Estimates, from a fitted model

# ML-estimated band-gap energy [eV]; ML-estimated thermal conductivity [W/(m K)]
In7Sb3As4 0.13 7.6
BiCuOS0.2Se0.8 0.8 0.80
CeMg2H7Ni 1.3 3.34
CsSbO6 3.6 1.56
Ga0.2B0.8N 5.5 28.5
Sr2Li2La2Ag2S7 2.6 1.06
ScAgS2 2.1 1.37
RbSe3 1.6 0.77
AlBiSe3 1.1 0.72
Cs2NiSe10 1.2 0.59
K2SCl6 2.5 0.97
CsTb9(Cd2Te9)2 1.2 0.90
BaZn5Sn3As8 0.56 1.42
Tl2LaTi2S7 1.0 0.51
Li10InSb3S11 2.6 1.16
CdSe0.97Te0.03 1.7 4.62
Cd0.74Ga0.26Sb0.8Te0.2 0.45 1.80
CuMg4H6Se2O14 3.5 2.64
WSe0.3S1.7 2.0 52
CsYS1.28Se0.72 3.4 1.76
Ho3Zr2Ce3Te13 0.27 0.63
Cs1.95Rb0.05PtBr6 (No. 225) 1.8 0.56
BiSeCl (bismuth selenochloride) 1.5 0.98
Cs3Bi0.67Sb1.33Br9 2.4 0.256
CuAs15 0.8 3.57
Ho2ZrSe5 0.9 1.13
K2Hg3Si2S8 2.9 0.60
Sn0.8Ge0.2Se 0.9 0.83
Ag2Ga2GeTe6 0.9 0.77
MnIn3Ag3Sb2S10 1.7 0.51
RbSe4 1.8 0.67
LiNdS2O8 7.3 2.10